Estimated by a model fitted to DFT

α-Al2O3, complex of the Cl interstitial and interstitial C at nearest-neighbour separation
functional: estimated HSE06
binding energy of the complex formed via C_i(0) + Cl_i(0) → C_i–Cl_i(0): 1.73 eV

diamond, complex of magnesium at a carbon site and interstitial cobalt
functional: estimated HSE06
fixed-charge binding energy (q = -1): 3.72 eV

alpha-quartz SiO2, nearest-neighbor pair of N in place of one O atom and Ca at a Si site
functional: surrogate HSE06
remark: shallow levels aren't counted
-1/-2 level, VBM-referenced: 4.86 eV

Cu2O (Pn-3m), Mn_i with charge +1, cuprite
functional: ML-estimated r2SCAN
migration barrier: 0.34 eV

GaP (F-43m), vacancy-mediated Ta_Ga (V_Ga partner) with charge -1, zinc-blende
functional: estimated r2SCAN
hopping barrier for long-range diffusion: 2.16 eV

zircon, ZrSiO4, La on the Si site paired with a Sr_Zr substitution
functional: surrogate HSE06
pair binding energy at total charge -2: 0.45 eV

SiC (F-43m), 0 state of interstitially diffusing Mn, 3C
functional: ML-estimated r2SCAN
long-range migration barrier: 2.36 eV

LiTaO3, W(i) with charge +2, rhombohedral
functional: ML-estimated r2SCAN
migration energy: 2.29 eV

molybdenite (MoS2) (P63/mmc), nearest-neighbour configuration of the P_S substitutional defect and a single Fe atom replacing Mo
functional: estimated HSE06
binding energy, neutral complex from neutral partners: 0.15 eV

monoclinic ZrO2, one Fe atom in an interstitial position directly beside substitutional As on the O site
functional: ML-estimated HSE06
binding energy evaluated at the host's own trapped hole's level: -3.19 eV

monoclinic HfO2 (P21/c), Be at a Hf site paired with a Cu_i interstitial
functional: surrogate HSE06
binding energy (positive if they attract) (Be_Hf(-2) + Cu_i(+2) → Be_Hf–Cu_i(0)): 2.58 eV

beta-Ga2O3 (C2/m), Cl on O's site next to interstitial F
functional: ML-predicted HSE06
remark: shallow levels aren't counted
transition level below conduction band (+2/+1): 3.84 eV

anatase TiO2, Lu_Ti-H_i pair
functional: ML-estimated HSE06
association energy for Lu_Ti(-1) + H_i(+1) → Lu_Ti–H_i(0): 0.05 eV

bulk 2H-WSe2, O on the Se sublattice in the first coordination shell of one Be atom in an interstitial position
functional: ML-HSE06
complex binding energy with E_F at the valence band's top: 0.16 eV

bixbyite Y2O3, Al on Y's site next to interstitial C
functional: estimated HSE06
fixed-charge binding energy (q = -2): 0.87 eV

CuAu-I ordered InGaAs2 (P-4m2), Ni occupying one In site in the first coordination shell of O at an interstitial site, an ordered alloy
functional: surrogate HSE06
binding energy of the complex formed via Ni_In(-1) + O_i(0) → Ni_In–O_i(-1): 0.27 eV

zinc-blende BAs, complex of Cu at a B site and a V_As vacancy
functional: ML-predicted HSE06
pair binding energy at total charge -1: 2.91 eV

InP (F-43m), S migration by the vacancy mechanism, zinc-blende, on P's site, paired with a vacancy of P, charge -2
functional: estimated HSE06
activation energy for migration: 2.37 eV

wurtzite AlN (P63mc), Be replacing an Al atom next to interstitial Cl
functional: ML-predicted HSE06
remark: shallow levels aren't counted
position of the +1/0 level above the VBM: 0.49 eV

Si, vacancy-assisted N on Si sites (with V_Si) in charge state +2, diamond-cubic
functional: surrogate r2SCAN
hopping barrier for long-range diffusion: 2.72 eV

wurtzite BeO, Re_Be-Cu_i complex
functional: ML-predicted HSE06
binding energy (positive if they attract) (between neutral defects): 2.65 eV

Ir (Fm-3m), In on Ir moving with a neighbouring V_Ir, fcc
functional: ML-predicted r2SCAN
diffusion barrier: 2.69 eV

sphalerite (ZnS), Ni_i defect paired with the O_i defect at nearest-neighbour distance
functional: ML-estimated HSE06
remark: shallow levels aren't counted
ε(-1/-2) − E_V: 2.37 eV

bixbyite Sc2O3, Cu_Sc-H_i pair
functional: estimated HSE06
remark: shallow levels aren't counted
ε(-1/-3) referenced to the valence band edge: 4.61 eV